# Approximate values from a learned model for known or invented materials (not calculations)

Within ML-DFT-r2SCAN, rhombohedral KScSe$_2$(01$\bar{1}$2) surface (R$\bar{3}$m, #166) is found to have an ionization potential (IP) of 4.8 eV. tetragonal Ba$_2$CaIn$_2$O$_6$ (I4/mmm, #139) was studied in ML-DFT-r2SCAN, where its ε(0) equals 22. Interstitial Pb in PbZnSe2 (Pmn21) was studied in ML-DFT-HSE06 (remark: further charges may be stable), where its donor level (+/0) above E$_v$ equals 1.3 eV. cubic MgHfRhZn(110) surface (F$\bar{4}$3m, #216) was studied in ML-DFT-r2SCAN, where its work function equals 4.1 eV. cubic RuSnSbO$_6$ (F$\bar{4}$3m, #216) was studied in ML-DFT-r2SCAN, where its shear modulus G equals 102 GPa. Within ML-DFT-r2SCAN, monoclinic Fe$_3$(PO$_4$)$_2$ (P2$_1$/c, #14) (remark: without LO-TO splitting) is found to have a highest phonon wavenumber at q = 0 (without LO–TO splitting) of 1118 cm^-1. Within ML-DFT-r2SCAN, amorphous Al75N25 (remark: a learned potential made the glass) is found to have a formation energy per atom (E$_{form}$) of -0.5 eV/atom. Within ML-DFT-r2SCAN, orthorhombic ordered Ge$_{0.875}$Si$_{0.125}$O$_2$ (Fmmm, #69) is found to have a formation energy from the elements of -1.9 eV/atom.